Approximate values from a learned model for possibly hypothetical materials (not calculations):

Cu<sub>4</sub>Co<sub>2</sub>Al<sub>3</sub>Ti<sub>5</sub> (P2<sub>1</sub>) by ML-r²SCAN => bulk modulus K 145 GPa
C<sub>7</sub>H<sub>7</sub>Br<sub>2</sub>NbO<sub>2</sub>S (P-1) by ML-r2SCAN+rVV10 => bulk modulus K 11.8 GPa
PdS<sub>2</sub> (P-1) by ML-r²SCAN => bulk modulus K 36.7 GPa
Ga<sub>2</sub>CaMgN<sub>2</sub> (P4mm) by ML-r²SCAN => bulk modulus K 95 GPa
KSrYWO6 (F-43m) by ML-r²SCAN => bulk modulus K 146 GPa
SnIn<sub>2</sub>CaS<sub>6</sub> (R3) by ML-r²SCAN => bulk modulus K 71 GPa
Sr4BaSe2S3 (Imm2) by ML-r²SCAN => bulk modulus K 45.9 GPa
HfO<sub>4</sub>Se (Pnma) by ML-r2SCAN+D4 => bulk modulus K 69 GPa